## (100)-oriented S₃SiSr surface [Pnma]
ML-DFT-r2SCAN results
specific surface energy: 0.38 J m⁻²

## scandium sulfide (Sc₂S₃) [R3̄m], (0001) surface
ML-r2SCAN+D4 results
specific surface energy: 0.09 J m⁻²